Machine-learning estimates, not calculations

## MoO₂(100) (tugarinovite type)/Pt(111) interface
ML-estimated r2SCAN+rVV10 results
remark: this method has passed no lab check, and failed one on pairs that react
separation work: 1.63 J/m^2

## film of α-Pt₂Si(100) on fcc Pt(110)
ML-estimated r2SCAN+rVV10 results
ideal work of separation (W_sep): 3.55 J/m^2

## Fd-3m NdPt2(111) on Pm-3m TiIr3(111)
ML-estimated r2SCAN+rVV10 results
ideal work of separation (W_sep): 4.05 J/m^2

## film of β′-TaRu(110) on tetragonal Bi₂O₂Se(112)
ML-estimated r2SCAN+rVV10 results
remark: this method failed a lab check: work of separation
ideal work of separation (W_sep): 2.56 J/m^2

## film of orthorhombic Ti₆Ge₅(010) on fluorite CaF₂(110)
ML-estimated r2SCAN+rVV10 results
remark: this method failed a lab check: work of separation
ideal work of separation (W_sep): 1.19 J/m^2

## film of cubic Rb₂Se(110) on pyrochlore La₂Zr₂O₇(110)
ML-estimated r2SCAN+rVV10 results
ideal work of separation (W_sep): 0.57 J/m^2

## Pm-3m ZrRh3(100) on I41/amd YSi2(103)
ML-estimated r2SCAN+rVV10 results
ideal work of separation (W_sep): 5.27 J/m^2

## film of cubic Ir₃Ge₇(100) on fcc Al(100)
ML-estimated r2SCAN+rVV10 results
ideal work of separation (W_sep): 2.3 J/m^2

## film of cubic HfRu(110) on cubic Mo₃Ge(110)
ML-estimated r2SCAN+rVV10 results
ideal work of separation (W_sep): 4.43 J/m^2

## film of hexagonal TaB₂(101̄2) on tetragonal TaMoN(001)
ML-estimated r2SCAN+rVV10 results
ideal work of separation (W_sep): 3.14 J/m^2

## film of hexagonal CaP(101̄0) on fluorite ThO₂(110)
ML-estimated r2SCAN+rVV10 results
ideal work of separation (W_sep): 1.16 J/m^2

## PtSi(111) (MnP type)/Na(110) interface
ML-estimated r2SCAN+rVV10 results
remark: this method has passed no lab check, and failed one on pairs that react
separation work: 1.66 J/m^2